ML estimates for known or invented materials (not calculations).

Formula  Space group  System  Functional  Formation energy [eV]
Ba3Nb2O5S2  No. 139  neutral oxygen vacancy, O-rich chemical potentials  ML-r2SCAN  6.00
intermetallic LiCr2TiBi6  No. 164  neutral bismuth vacancy, Bi-rich chemical potentials  ML-r2SCAN+rVV10  1.21
Tb4Ru3In  R-3m  neutral Ru vacancy, Ru-rich  ML-r2SCAN  0.41
ScNiSb  F-43m  neutral Ni vacancy, Ni-rich  ML-r2SCAN  1.07
C12H12AgK5N2O22S4  No. 2  neutral oxygen vacancy, O-rich chemical potentials  ML-HSE06  1.48
Li2SiO3 (lithium metasilicate)  No. 36  neutral oxygen vacancy, O-rich chemical potentials  ML-HSE06  5.94
calcium bismuth aluminum oxide (CaBiAlO4)  No. 63  neutral oxygen vacancy, O-rich chemical potentials  ML-r2SCAN  4.34
yttrium niobium nitride (YNb2N3)  No. 164  neutral nitrogen vacancy, N-rich chemical potentials  ML-r2SCAN  2.56